TiGeO4 (Cmmm, no. 65), lithium interstitial (Li_i)
functional: an ML model of the study of a defect (r²SCAN, against HSE06's band edges)
remark: further charges may be stable
formation energy of the defect with the Fermi level at mid-gap, under growth conditions that favour it: -0.16 eV

SrSnS3 (Pnma), Al on Sn's site, in the growth that favours it most
functional: ML-r²SCAN with HSE06 band edges
remark: further charges may be stable
formation energy with the Fermi level at midgap: 0.92 eV

Ac2HPO2 (Cm, no. 8), vacant phosphorus site (Va_P), in the growth that favours it most
functional: ML-r²SCAN with HSE06 band edges
remark: further charges may be stable
formation energy with the Fermi level at midgap: 0.68 eV

ZrZnBi2O6 (R3, no. 146), aluminum-on-zirconium substitution (Al_Zr), in the growth that favours it most
functional: ML-r²SCAN with HSE06 band edges
remark: further charges may be stable
formation energy with the Fermi level at midgap: -0.02 eV

Pb2SnCu2Ba3Se8 (P3_121, no. 152), tin antisite on the copper site (Sn_Cu), in the growth that favours it most
functional: ML-r²SCAN+rVV10 with HSE06 band edges
remark: further charges may be stable
formation energy with the Fermi level at midgap: 1.09 eV

Al2GaN3 (Cm, no. 8), antimony-on-gallium substitution (Sb_Ga), in the growth that favours it most
functional: ML-r²SCAN with HSE06 band edges
remark: further charges may be stable
formation energy with the Fermi level at midgap: 4.04 eV

Sr2SiO4 (P2_1/c, no. 14), strontium self-interstitial (Sr_i), in the growth that favours it most
functional: ML-r²SCAN with HSE06 band edges
remark: further charges may be stable
formation energy with the Fermi level at midgap: 2.74 eV

ZnSrS2 (Pnma, no. 62), strontium antisite on the zinc site (Sr_Zn), in the growth that favours it most
functional: ML-r²SCAN+rVV10 with HSE06 band edges
remark: further charges may be stable
formation energy with the Fermi level at midgap: 1.52 eV